crystal, symmetry, system, functional, remark, result
Sr5N2, No. 15, (010) slab, ML-r2SCAN meta-GGA, -, γ_surf 0.43 J m-2
Sn2GeTe4, No. 11, (10-3) slab, ML-r2SCAN meta-GGA, -, γ_surf 0.13 J m-2
orthorhombic Cu2SnTe3(010)/rhombohedral indium fluoride (10-14) Schottky contact, -, -, ML-r²SCAN+rVV10 with HSE06 band edges, this method failed a lab check, Φ_Bn 1.19 eV
Co3IrZn4, No. 123, (110) slab, ML-RPBE, -, E_ad of H using RPBE -0.55 eV
Ta21V3P7Se, No. 86, -, ML-DFT (PBEsol), -, G-modulus 109 GPa
"hexagonal niobium diselenide (0001) on an orthorhombic La3TaO7(100) substrate, fit 3", -, -, ML-r²SCAN+rVV10, this method failed a lab check, interface separation energy 0.51 J m-2
cubic scandium monosulfide (100) on a spinel magnesium scandium sulfide (100) substrate, -, -, ML-r²SCAN+rVV10, this method failed a lab check, interface separation energy 0.88 J m-2
LiMg2InTe4, No. 121, -, ML-r²SCAN+rVV10, -, E_f -0.88 eV/atom
orthorhombic trinickel boride (010)/cubic calcium sulfide (100) Schottky contact, -, -, ML-r²SCAN+rVV10 with HSE06 band edges, this method failed a lab check, Φ_Bn 0.91 eV
Ta6Ag3GeRh2C2, No. 1, -, ML-r2SCAN meta-GGA, -, plasma frequency 2.31 eV
Na2Pt3In, No. 166, "neutral Pt vacancy defect (v_{Pt}), Pt-rich", ML-r2SCAN meta-GGA, -, defect formation enthalpy ΔH_f 1.59 eV
VPd12Ag3, No. 123, -, ML-r2SCAN meta-GGA, -, plasma frequency 3.85 eV
Ca7ZnMo8O32, No. 1, "Zn vacancy defect (v_{Zn}), in the growth that favours it most", ML-r²SCAN with HSE06 band edges, further charges may be stable, defect formation energy at mid-gap 2.33 eV
CsCl-type SmRh(110) on a tetragonal AlGaAs2(100) [zincblende (110)] substrate, -, -, ML-r²SCAN+rVV10, this method failed a lab check, interface separation energy 2.03 J m-2
Nb6GeC3, No. 1, -, ML-r2SCAN meta-GGA, -, intrinsic resistivity at 300 K 82 micro-ohm cm
Sr2AlTe4, No. 11, "neutral Al vacancy defect (v_{Al}), Al-rich", ML-r²SCAN+rVV10, -, defect formation enthalpy ΔH_f 2.00 eV
Mg2BrI3, No. 166, As dopant on an I site (As_{I}), ML-r²SCAN+rVV10 with HSE06 band edges, further charges may be stable, transition level ε(1+/0) measured from the VBM 1.21 eV
Al5InAs2, Fm-3m, -, ML-r²SCAN+rVV10, -, E_f 0.04 eV/atom
largely disordered Pb3Zr/amorphous hafnium oxide interface, -, -, ML-r2SCAN meta-GGA, a learned potential made the glass, ideal work of separation with unrelaxed surfaces 1.22 J m-2
TlTe3(110) (I4/mcm) covered by rhombohedral molybdenum disulfide (0001), -, -, ML-r²SCAN+rVV10 with HSE06 band edges, -, valence-band edge of MoS2 above that of TlTe3 -0.88 eV
"amorphous Ge-Se-S-Te (21 at.% Se, 21 at.% S and 17 at.% Te, balance Ge)", -, -, ML-r2SCAN meta-GGA, a learned potential made the glass, static dielectric constant ε_0 15.0
P4mm PbTiO3(210) on Pmn21 AgCu2PS4(110), -, -, ML-r²SCAN+rVV10, this method failed a lab check, interface separation energy 0.65 J m-2
Sr6Hf3MnZnO15, P31c, temperature: 300, ML-r2SCAN meta-GGA, -, "lattice contribution to the thermal conductivity at 300 K (directional average, single isotope per element, r2SCAN + BTE) 2.16 W/mK"
Ga8BiSb7, No. 216, -, ML-r2SCAN meta-GGA, -, mean linear CTE at 300 K 7.2 ppm/°C